# Machine-learning estimates for known or invented materials (not calculations)

1. Ba2CaMgAl2F14 (C2/c): ML-r2SCAN+rVV10 electron effective mass 0.54 electron masses
2. calcium iodate (P21): ML-r2SCAN+rVV10, without spin-orbit coupling, over all directions electron effective mass 2.18 electron masses
3. SrCaTeSe (Pmmn): ML-r2SCAN+rVV10 electron effective mass 0.40 electron masses
4. NiMnSn2O6 (R-3): ML-DFT-r2SCAN electron effective mass 0.30 electron masses
5. GaV3O9 (C2/c): ML-r2SCAN+U electron effective mass 3.8 electron masses
6. Sr7CaMg8F32 (P-1): ML-DFT-r2SCAN electron effective mass 0.56 electron masses
7. Pb4Lu2O7 (Iba2): ML-DFT-r2SCAN electron effective mass 0.67 electron masses
8. Sc7V9O24 (P1): ML-r2SCAN+U electron effective mass 23.1 electron masses
9. YBiO3 (Pnma): ML-DFT-r2SCAN electron effective mass 0.94 electron masses
10. LiAgSe (Pmn21): ML-DFT-r2SCAN electron effective mass 0.215 electron masses
11. RbMgBS3 (P213): ML-DFT-r2SCAN electron effective mass 3.1 electron masses
12. C15H9F5N2O (P-1): ML-r2SCAN+rVV10 electron effective mass 6.5 electron masses
13. Cs5P2Br2 (Cmce): ML-r2SCAN+rVV10 electron effective mass 2.57 electron masses
14. SrIn2Se2S2 (Cccm): ML-r2SCAN+rVV10 electron effective mass 0.31 electron masses
15. CsKRbLiO2 (P-1): ML-r2SCAN+rVV10 electron effective mass 0.44 electron masses
16. HgMnGe2Te2O12 (P1): ML-r2SCAN+U electron effective mass 0.38 electron masses